Surrogate-model predictions for real and hypothetical materials (not calculations)

Formula & Functional & Remark & Valence offset (film less substrate) [eV] \\
\hline
ferroelectric orthorhombic HfO$_2$ (210)/orthorhombic PdF$_4$ (100) heterojunction & ML-r2SCAN+rVV10 with HSE06 band edges & - & 0.82 \\
trigonal MgI$_2$ (0001)/cubic AlAs (110) heterojunction, lattice match 2 & ML-r2SCAN+rVV10 with HSE06 band edges & - & -1.11 \\
hexagonal perovskite Ba$_5$Nb$_4$O$_{15}$ (0001)/orthorhombic PtGeSe (010) heterojunction & ML-r2SCAN+rVV10 with HSE06 band edges & - & -0.58 \\
rhombohedral RbDyS$_2$ (11-20)/rhombohedral NaN$_3$ (01-12) heterojunction & ML-r2SCAN+rVV10 with HSE06 band edges & 4f levels left out & 1.27 \\